A fitted model's guesses (not simulated directly):

compound  theory  remark  Young's modulus [GPa]
amorphous In18Ge5As26Te51 (at.%)  ML-r²SCAN+rVV10  a learned potential made the glass  24.1
amorphous Si89N11 oxynitride with 37% N  ML-r²SCAN+rVV10  a learned potential made the glass  138